Estimated by a model fitted to DFT

Within ML-HSE06, a nearest-neighbor pair of a scandium atom occupying an indium site and potassium in place of one indium atom in In0.5Ga0.5As, with In and Ga in alternate (001) planes (the real alloy is mostly random) is found to have a fixed-charge binding energy for K_In(-1) + Sc_In(0) → K_In–Sc_In(-1) of 0.09 eV. Sn in place of one Al atom paired with Zr substituting for Al in wurtzite AlN (P63mc) was studied in ML-predicted HSE06, where its binding energy (positive if they attract) (Sn_Al(-1) + Zr_Al(+1) → Sn_Al–Zr_Al(0)) equals 1.19 eV. Li occupying one Mg site and the Br_O substitutional defect side by side in rock-salt MgO was studied in ML-estimated HSE06 (remark: shallow levels aren't counted), where its (+1/0) level measured from the valence band maximum equals 0.74 eV. Hf atom at an interstitial site in charge state +4 in Ge (Fd-3m) (diamond-cubic) was studied in surrogate HSE06, where its long-range migration barrier equals 1.5 eV. Within ML-estimated HSE06, the As_Al-Fe_Al pair in corundum (Al2O3) is found to have an association energy for As_Al(0) + Fe_Al(-1) → As_Al–Fe_Al(-1) of 0.25 eV. Within ML-HSE06, the Zr monovacancy and C substituting for O on neighbouring sites in baddeleyite (ZrO2) is found to have a binding energy for all-neutral constituents of 9.08 eV. Within ML-estimated HSE06, interstitial F next to interstitial Na in zinc-blende GaP is found to have a reaction energy gain for F_i(+1) + Na_i(+1) → F_i–Na_i(+2) of -0.07 eV. Pt atom at an interstitial site in the +1 charge state in ZrSiO4 (zircon-type) was studied in ML-predicted r2SCAN, where its migration energy equals 0.71 eV.